Neural-network predictions for known or invented materials (not first-principles results)

We ran an ML model of a dielectric-dependent hybrid + spin-orbit coupling on β-Al1.5Ga0.5O3/β-Ga2O3 on β-Ga2O3(001) (remark: this method failed a lab check) and found that its valence band step from β-Ga2O3 to β-Al1.5Ga0.5O3 is -0.26 eV.